Calculated results with some random noise added

Crystal & Space group & System & Theory & Remark & Result \\
\hline
diamond-cubic Ge & Fd-3m & nearest-neighbor pair of Si at a Ge site and S in place of one Ge atom & approximate HSE06 & - & equilibrium binding energy at mid-gap 0.02 eV \\
zinc-blende InP & - & first-neighbour pair formed by the Sn-on-In substitution and one H atom in an interstitial position & approximate HSE06 & - & defect-pair binding energy for Sn_In(+1) + H_i(-1) → Sn_In–H_i(0) 0.86 eV \\
ZnO & P63mc & Cu interstitial in the +1 charge state, wurtzite & approximate r2SCAN & - & migration enthalpy (within the (0 0 1) plane) 0.37 eV \\
crystalline InGaZnO4, with Ga and Zn ordered in rows & - & F on O's site next to Si on Ga's site & approximate HSE06 & - & binding energy with pair and constituents neutral 0.06 eV \\
Hf0.5Zr0.5O2 in hafnia's polar orthorhombic form, with Hf and Zr in alternate (001) planes & - & La_Zr-V_O pair & approximate HSE06 & - & (-1/-3) level measured from the valence band maximum 5.83 eV \\
hexagonal La2O3 & - & Hf on La's site next to Si on La's site & approximate HSE06 & the host may rearrange around Hf_La–Si_La(0) & CBM-referenced depth of ε(+2/0) 0.99 eV \\
SnO2 & P42/mnm & scandium hopping via vacancies, rutile, on Sn's site, paired with a vacancy of Sn, charge -5 & approximate HSE06 & r2SCAN's barrier changed by -0.33 eV from the smaller supercell to the larger, so it may not be converged in the cell's size; The guest and the vacancy have formal charges of one sign, so they may repel, and be kept together only by the definition & rate-limiting migration barrier (in all three dimensions) 2.28 eV \\
alpha-CaF2 & - & V_F defect as a nearest neighbour of O occupying one F site & approximate HSE06 & - & complex binding energy, O_F(-1) + v_F(0) → O_F–v_F(-1) 0.08 eV \\
4H-SiC & - & P_C-P_Si pair & approximate HSE06 & - & binding energy (positive if they attract) (P_C(+1) + P_Si(+1) + 2 e⁻ → P_C–P_Si(0)) 0.96 eV \\
monoclinic HfO2 & - & Nb on Hf's site next to Si on Hf's site & approximate HSE06 & - & ε(+1/0) above the valence band maximum 4.13 eV \\
α-quartz SiO2 & - & As on Si's site & approximate HSE06 & - & CBM-referenced depth of ε(+1/-1) 3.58 eV \\
silicon & - & nearest-neighbor pair of Te at a Si site and a Sn atom occupying a Si site & approximate HSE06 & - & +2/+1 ionization level above the VBM 0.59 eV \\
bixbyite In2O3 & - & Si-on-In substitution paired with a single Al atom replacing In at nearest-neighbour distance & approximate HSE06 & - & association energy for Al_In(+1) + Si_In(+1) → Al_In–Si_In(+2) 1.02 eV \\
β-Ga2O3 & - & lithium atom occupying a gallium site & approximate HSE06 & - & transition level for -1/-2 relative to the VBM 1.38 eV \\
θ-Al2O3 & - & vacant O site adjacent to Si substituting for Al & approximate HSE06 & Si_Al–v_O(+3) has rearranged away from the named sites & distance of the +3/+1 level below the conduction band 3.76 eV \\
β-Si3N4 & - & nearest-neighbor pair of a hydrogen atom at an interstitial site and a vacant nitrogen site & approximate HSE06 & the host may rearrange around v_N–H_i(0) & binding energy (positive if they attract) (v_N(-1) + H_i(+1) → v_N–H_i(0)) 3.05 eV \\
SiGe, ordered as zinc blende (the real alloy is random) & - & nearest-neighbor pair of a missing Si atom and As at a Si site & approximate HSE06 & As_Si–v_Si(-2) can rearrange into a lower defect; As_Si–v_Si(-3) can rearrange into a lower defect & transition level below conduction band (-2/-3) 0.04 eV \\
zinc-blende BAs & - & Si on B's site next to a vacancy of B & approximate HSE06 & - & thermodynamic charge transition level (+1/0) from the valence band 0.6 eV \\
α-quartz GeO2 & - & complex of phosphorus replacing a germanium atom and a V_Ge vacancy & approximate HSE06 & the host may rearrange around P_Ge–v_Ge(0); P_Ge–v_Ge can rearrange into a lower defect; v_Ge can rearrange into a lower defect & binding energy (positive if they attract) (P_Ge(+1) + v_Ge(-1) → P_Ge–v_Ge(0)) 2.26 eV \\
zinc-blende GaAs & F-43m & Si on Ga's site next to a vacancy of As & approximate HSE06 & Si_Ga–v_As(-1) can rearrange into a lower defect; Si_Ga–v_As can rearrange into a lower defect; v_As can rearrange into a lower defect & charge-conserving binding energy for Si_Ga(+1) + v_As(-1) + e⁻ → Si_Ga–v_As(-1) 0.24 eV \\
hafnon, HfSiO4 & - & Al on Si's site next to Al on Si's site & approximate HSE06 & the host may rearrange around Al_Si–Al_Si(+2); the host may rearrange around Al_Si–Al_Si(+1) & +2/+1 thermodynamic level (from VBM) 0.51 eV \\
2H-MoS2 & P63/mmc & first-neighbour pair formed by W occupying one Mo site and the H_i defect & approximate HSE06 & - & 0/-1 ionization level above the VBM 1.28 eV \\
wurtzite GaN & - & Be occupying one Ga site and Be occupying one Ga site on neighbouring sites & approximate HSE06 & - & binding energy at E_F = the conduction band's bottom -0.43 eV \\
TiO2 & I41/amd & interstitial Mn atoms [+3], anatase, unpaired electrons: 4 & approximate HSE06 & - & hopping barrier for long-range diffusion (in all three dimensions) 0.67 eV \\
monoclinic ZrO2 & - & Si on Zr's site next to Ta on Zr's site & approximate HSE06 & - & complex binding energy for total charge +1 0.66 eV \\
B3 AlAs & - & 1NN complex of interstitial H with H at an interstitial site & approximate HSE06 & at or just beyond a band edge in HSE06 & 0/-2 thermodynamic level (from VBM) 1.83 eV \\
2H-AlN & - & Zn on Al's site & approximate HSE06 & - & +1/0 ionization level above the VBM 0.02 eV \\
sinoite (Si2N2O) & - & O vacancy & approximate HSE06 & - & position of the 0/-1 level above the VBM 5.06 eV \\
cubic BN & - & nearest-neighbour pair of O occupying one N site and a single O atom replacing N & approximate HSE06 & - & location of ε(+2/0) above the valence band edge 3.49 eV \\